Properties predicted by machine learning for real and hypothetical materials:

Task: estimate the ML-r²SCAN with HSE06's shift result for non-crystalline Zr0.66Ga0.21La0.13O0.86N0.65 (remark: a learned potential made the glass; this method failed a lab check).
Answer: estimated Tauc gap 3.2 eV

Task: estimate the ML-r²SCAN+rVV10 result for Y6AgSi2S14 (P1) (T/K = 300).
Answer: κ_lat without phonon-isotope scattering 1.4 W m⁻¹ K⁻¹

Q: What does ML-r²SCAN+rVV10 with HSE06 band edges give for SrAu2O4(110) on top of SnO(001)?
A: The valence band discontinuity ΔEv (positive if higher in SrAu2O4) is -1.6 eV.

Task: estimate the ML-DFT-r2SCAN result for Mg2Fe2Al (Immm).
Answer: estimated electronic band gap 0.0 eV

Q: What does ML-DFT-r2SCAN give for Hf3NiC (Cmcm) (remark: without LO-TO splitting)?
A: The highest-frequency Γ mode without LO–TO splitting is 545 cm^-1.

Q: What does ML-DFT-r2SCAN give for TaAl2V12Ru3W2 (Amm2)?
A: The estimated electronic band gap is 0.0 eV.

Task: estimate the ML-r²SCAN+U result for CdZnO3 (P-1).
Answer: effective mass of holes 2.2 m_e

Task: estimate the ML-r²SCAN+rVV10 with HSE06 band edges result for Au(111) on Ta3N5(011) (pseudobrookite structure).
Answer: Schottky barrier to the conduction band 0.3 eV

Task: estimate the ML-r²SCAN with HSE06 band edges result for Hf2Pd on InAs(001) (remark: this method failed a lab check).
Answer: Schottky barrier to the conduction band -0.5 eV

Task: estimate the ML-DFT-r2SCAN result for ZrAl2B2 (I4/mmm).
Answer: intrinsic resistivity at 300 K 14 uOhm cm

Q: What does ML-DFT-PBEsol give for LaPt2Ga(100) surface (Pnma)?
A: The electron work function is 2.8 eV.

Task: estimate the ML-DFT-r2SCAN result for a-Ni61Cu23P16 (remark: a learned potential made the glass).
Answer: E_form -0.2 eV per atom

Q: What does ML-DFT-r2SCAN give for ZrHfCu2Au4 (P4mm)?
A: The formation energy from the elements is -0.4 eV per atom.

Q: What does ML-r²SCAN+rVV10 give for the (100) surface of RbAu (Fm-3m)?
A: The IP is 4.9 eV.

Q: What does ML-r²SCAN with HSE06 band edges give for Pd_Ga in ordered GaAs0.75P0.25 (P-43m) (at the allowed chemical potentials that minimize its formation energy) (remark: further charges may be stable)?
A: The E_form (EF at midgap) is 1.9 eV.

Task: estimate the ML-r²SCAN+rVV10 with HSE06 band edges result for Cmcm NiB(110) on P42/mnm GeO2(100) (remark: this method failed a lab check).
Answer: Schottky barrier to the conduction band 0.0 eV

Q: What does ML-HSE06, on the structure from r²SCAN0 give for K4RbNa3Be4F16 (P21)?
A: The ε∞ (HSE06) is 1.9.

Q: What does ML-DFT-r2SCAN give for Re4Ga3(001) surface (I4/mmm)?
A: The E_surf is 1.1 J m-2.

Task: estimate the ML-DFT-r2SCAN result for a Sn3Hf/a-SiO2 gate stack (remark: a learned potential made the glass; this method failed a lab check).
Answer: effective gate work function φm,eff 4.3 eV

Task: estimate the ML-r²SCAN+rVV10 with HSE06 band edges result for Pm-3m Pd3Sn(111) on Pmn21 Cu2CdGeS4(010) (remark: this method failed a lab check).
Answer: Schottky barrier to the conduction band 0.6 eV

Q: What does ML-r²SCAN with HSE06's shift give for non-crystalline Nb2O5-B2O3 (26 mol% B2O3, balance Nb2O5) (remark: a learned potential made the glass; this method failed a lab check)?
A: The estimated Tauc gap is 4.2 eV.

Q: What does ML-r²SCAN+rVV10 give for Ga2Hg3PBr7 (Pna21) (temperature: 300)?
A: The mean κ_lat at 300 K with no phonon–isotope scattering (r2SCAN phonon BTE) is 0.24 W m⁻¹ K⁻¹.

Task: estimate the ML-r²SCAN with HSE06 band edges result for Ba_i in BaAgN3O9 (P212121) (at the allowed chemical potentials that minimize its formation energy) (remark: further charges may be stable).
Answer: E_form (EF at midgap) 4.1 eV

Q: What does ML-r²SCAN+rVV10 give for NaTlTiCl6 (P312)?
A: The effective mass of electrons is 5 m_e.

Task: estimate the ML-HSE06 on a learned potential's paths result for V_O migration in Sr2PuHfO6 (C2/m) (ion charge: -2, path: the easiest).
Answer: diffusion barrier 0.6 eV

Q: What does ML-DFT-r2SCAN give for LuSi on diamond(110)?
A: The interfacial energy is 3.8 J m-2.

Task: estimate the ML-DFT-HSE06 result for the (001) surface of LaAsSe (Pnma) (from the bulk band edges).
Answer: IP 5.1 eV

Q: What does ML-r²SCAN+rVV10 give for Pm-3m ScPt(110) on F-43m AlAs(110) (remark: this method failed a lab check)?
A: The interfacial work of separation is 1.8 J m-2.

Task: estimate the ML-r²SCAN+rVV10 result for BiAuHfTe4(010) surface (Cm).
Answer: E_surf 0.6 J m-2

Q: What does ML-r²SCAN+rVV10 give for non-crystalline Te82Sb11Nb7 (remark: a learned potential made the glass)?
A: The material density is 5.8 g cm⁻³.

Q: What does ML-DFT-r2SCAN give for Zn2MoFe3Ge4(010) surface (Pm)?
A: The E_surf is 1.2 J m-2.

Task: estimate the ML-DFT-r2SCAN result for Ba2ZnSi (P21/m).
Answer: direction-averaged coefficient of linear thermal expansion (CLTE) at 300 K 16 10⁻⁶/K